# Surrogate-model predictions for possibly hypothetical materials (not calculations)

Compound & Method & Remark & Density [g/cc] \\
\hline
non-crystalline Ge0.46Te0.27Se0.17S0.1 & ML-r2SCAN+rVV10 & a learned potential made the glass & 4.9 \\
non-crystalline Si0.75Al0.17La0.08O1.875 & ML-r2SCAN+rVV10 & a learned potential made the glass & 2.7 \\